Surrogate-model predictions

estimated HSE06 gives Y_Ge-Cl_i in alpha-quartz GeO2 a binding energy (positive if they attract) (Y_Ge(-1) + Cl_i(-1) → Y_Ge–Cl_i(-2)) of 0.34 eV.
estimated HSE06 predicts that Cl_O-Ni_i in monoclinic Ga2O3 has a binding energy (positive if they attract) (Fermi level at the conduction band's bottom) of 0.08 eV.
ML-HSE06 gives Sr_Hf-Te_O in monoclinic HfO2 (remark: shallow levels aren't counted) a transition level below conduction band (0/-2) of 3.09 eV.
surrogate HSE06 predicts that Be_In-Y_Zn in InGaZnO4 in #10 (an ordered alloy) (remark: shallow levels aren't counted) has a transition level above valence band (+2/+1) of 0.1 eV.
ML-HSE06 gives W_Ga-Cr_i in wurtzite GaN (remark: shallow levels aren't counted) a transition level below conduction band (+5/+4) of 2.79 eV.
estimated r2SCAN gives diffusion of cadmium-site tungsten via cadmium vacancies in CdTe in #216 (zinc-blende, q = 0) a migration barrier of 1.7 eV.
estimated HSE06 predicts that Si_i diffusion in WSe2 in #194 (bulk 2H, q = +2) has a migration barrier of 1.34 eV.
estimated HSE06 gives Ta migration by the interstitial mechanism in Ge in Fd-3m (diamond-cubic, charge -1) a migration barrier of 1.69 eV.
estimated HSE06 predicts that Nb_Al-V_Al in α-Al2O3 in #167 has a binding energy (positive if they attract) (Nb_Al(+2) + v_Al(-2) → Nb_Al–v_Al(0)) of 2.44 eV.
ML-estimated r2SCAN predicts that diffusion of silicon-site molybdenum via silicon vacancies in CoSi2 in #225 (fluorite-type) has a migration barrier of 2.1 eV.
ML-predicted HSE06 gives Si_i diffusion in La2O3 in #164 (hexagonal, q = -2) a migration barrier of 1.04 eV.
ML-HSE06 predicts that Ti_Si-Li_i in 4H-SiC in #186 has a binding energy (positive if they attract) (Ti_Si(0) + Li_i(+1) → Ti_Si–Li_i(+1)) of 0.48 eV.
estimated r2SCAN predicts that Ni_i diffusion in InGaAs2 in #115 (ordered zinc-blende, q = +2) has a migration barrier of 0.42 eV.
ML-estimated HSE06 predicts that C on O's site next to a vacancy of Sn in rutile SnO2 in P42/mnm has a binding energy (positive if they attract) (Fermi level at mid-gap) of 7.1 eV.
ML-HSE06 gives B_La-Mg_Al in rhombohedral LaAlO3 in #167 (remark: shallow levels aren't counted) a transition level above valence band (+3/+2) of 0.15 eV.
ML-predicted HSE06 gives La_Hf-Mn_Zr in HfZrO4 in #7 (an ordered alloy) a binding energy (positive if they attract) (between neutral defects) of 0.79 eV.
ML-HSE06 gives Ti_Si-Zr_Si in beta-Si3N4 in #176 a binding energy (positive if they attract) (Ti_Si(-1) + Zr_Si(-1) → Ti_Si–Zr_Si(-2)) of -0.01 eV.
ML-HSE06 gives C_O-F_O in MgO in #225 (remark: shallow levels aren't counted) a transition level above valence band (+3/+2) of 1.87 eV.
ML-HSE06 predicts that Pd_Si-Te_Si in diamond cubic Si (remark: shallow levels aren't counted) has a transition level above valence band (+1/0) of 0.69 eV.
ML-estimated HSE06 gives Fe_Zr-H_i in baddeleyite (ZrO2) a binding energy (positive if they attract) (Fermi level at mid-gap) of 0.51 eV.
ML-predicted HSE06 predicts that Ge_Al-Ta_Al in wurtzite AlN in #186 has a binding energy (positive if they attract) (Ge_Al(+1) + Ta_Al(0) → Ge_Al–Ta_Al(+1)) of 0.39 eV.
ML-predicted HSE06 gives Mo on B's site next to Si on B's site in BN in F-43m a binding energy (positive if they attract) (Mo_B(-1) + Si_B(-1) → Mo_B–Si_B(-2)) of 1.63 eV.
ML-predicted HSE06 predicts that tungsten-site aluminum paired with the vanadium interstitial in tungstenite (WS2) in #194 (remark: shallow levels aren't counted) has a transition level above valence band (0/-1) of 0.53 eV.
estimated HSE06 predicts that a vacancy of C next to interstitial vanadium (V, which isn't a vacancy) in C in Fd-3m (remark: shallow levels aren't counted) has a transition level above valence band (+2/+1) of 0.37 eV.